Surrogate-model predictions

With ML-HSE06, we obtain for the Nb_Ti-Si_O complex in anatase TiO2 (I41/amd) a pair binding energy at total charge +5 of -0.24 eV.